Machine-learning estimates, not calculations

## interface between K(110) and fluorite-structured CdF₂(111)
surrogate r2SCAN+rVV10 results
remark: this method failed a lab check: a work of adhesion's change between two substrates
interfacial work of separation: 1.59 J m-2

## NbPd₃(001) on ZrSi(010)
surrogate r2SCAN+rVV10 results
interfacial work of separation: 4.73 J m-2

## interface between Al₃Sc(111) and rhombohedral MoB2-structured MoB₂(10−14)
surrogate r2SCAN+rVV10 results
remark: this method has passed no lab check, and failed one on pairs that react
interfacial work of separation: 3.15 J m-2

## KErTe₂(0001) on hexagonal Si₃N₄(10-10)
surrogate r2SCAN+rVV10 results
interfacial work of separation: 0.88 J m-2

## cubic TaN(100) on RbH(110)
surrogate r2SCAN+rVV10 results
remark: this method failed a lab check: work of separation
interfacial work of separation: 0.81 J m-2

## Nb₅Te₄(100) on cubic La(110)
surrogate r2SCAN+rVV10 results
interfacial work of separation: 1.77 J m-2

## interface between Hf(0001) and molybdenum disilicide-structured WSi₂(110)
surrogate r2SCAN+rVV10 results
remark: this method has passed no lab check, and failed one on pairs that react
interfacial work of separation: 4.53 J m-2

## FeNi₃(100) on CuAu(001)
surrogate r2SCAN+rVV10 results
interfacial work of separation: 4 J m-2

## Ti(10-10) on Ti₃AlN(110)
surrogate r2SCAN+rVV10 results
interfacial work of separation: 4.28 J m-2

## MnIr(110) on W₅Si₃(100)
surrogate r2SCAN+rVV10 results
interfacial work of separation: 3.48 J m-2

## VB(010) on PaN(100)
surrogate r2SCAN+rVV10 results
interfacial work of separation: 2.97 J m-2

## Yb₃Si₅(10-11) on Ru₂Si(010)
surrogate r2SCAN+rVV10 results
interfacial work of separation: 3.38 J m-2

## CoAsS(010) on TiO₂(112) (I4₁/amd)
surrogate r2SCAN+rVV10 results
interfacial work of separation: 0.95 J m-2

## Ag₂SiS₃(10-1) on ScAl₃C₃(0001)
surrogate r2SCAN+rVV10 results
interfacial work of separation: 1.5 J m-2

## Fm-3m Ni(111) on Fm-3m ZrC(100)
surrogate r2SCAN+rVV10 results
interfacial work of separation: 2.87 J m-2

## TiAl₃(001) on NbB(111)
surrogate r2SCAN+rVV10 results
interfacial work of separation: 4.2 J m-2

## interface between Ce(001) and Mn5Si3-structured Ti₅Si₃(10−10)
surrogate r2SCAN+rVV10 results
remark: this method has passed no lab check, and failed one on pairs that react
interfacial work of separation: 2.7 J m-2

## Im-3m Li(100) on Ibam SiS2(010)
surrogate r2SCAN+rVV10 results
remark: this method failed a lab check: work of separation
interfacial work of separation: 0.46 J m-2

## Hf₃AlN(010) on Hf₂Ge(101)
surrogate r2SCAN+rVV10 results
interfacial work of separation: 3.88 J m-2

## TiAl(110) on PrHg(110)
surrogate r2SCAN+rVV10 results
interfacial work of separation: 2.03 J m-2

## HgPo(100) on Tc(10-11)
surrogate r2SCAN+rVV10 results
interfacial work of separation: 2.92 J m-2

## V₃S(110) on TaMoN(001)
surrogate r2SCAN+rVV10 results
interfacial work of separation: 3.08 J m-2

## PdCu₃(111) on PrMg₂(111)
surrogate r2SCAN+rVV10 results
interfacial work of separation: 2.61 J m-2

## Cr₅B₃(001) on Ta₂Se(001)
surrogate r2SCAN+rVV10 results
interfacial work of separation: 2.54 J m-2